Machine-learning estimates:

compound	symmetry	method	remark	estimated energy band gap [eV]
Sn2AsS	R-3m, rhombohedral	ML-r²SCAN+rVV10	-	0.00
Er3Ag9As10	P4/nmm	ML-r²SCAN+rVV10	4f levels left out	0.00